{"compound": "amorphous 92ZnO-8GeO2 (mol%)", "method": "ML-r²SCAN+rVV10", "remark": "a learned potential made the glass", "formation energy [eV/atom]": -1.6}
{"compound": "a-Al29Te43S28", "method": "ML-r²SCAN+rVV10", "remark": "a learned potential made the glass", "formation energy [eV/atom]": -0.6}
{"compound": "a-C82H18 (2.359 g/cm3)", "method": "ML-r²SCAN+rVV10", "remark": "a learned potential made the glass", "formation energy [eV/atom]": 0.4}
{"compound": "amorphous 84Y2O3-16Nb2O5 (mol%)", "method": "ML-r²SCAN+rVV10", "remark": "a learned potential made the glass", "formation energy [eV/atom]": -3.7}
{"compound": "a-Ge30Si32Te38", "method": "ML-r²SCAN+rVV10", "remark": "a learned potential made the glass", "formation energy [eV/atom]": 0.1}
{"compound": "amorphous Fe87Nb13 alloy", "method": "ML-DFT-r2SCAN", "remark": "a learned potential made the glass", "formation energy [eV/atom]": 0.1}
{"compound": "amorphous Pb68Sr32 oxide", "method": "ML-r²SCAN+rVV10", "remark": "a learned potential made the glass", "formation energy [eV/atom]": -1.7}
{"compound": "a-Si18Sb15Te67", "method": "ML-r²SCAN+rVV10", "remark": "a learned potential made the glass", "formation energy [eV/atom]": 0.0}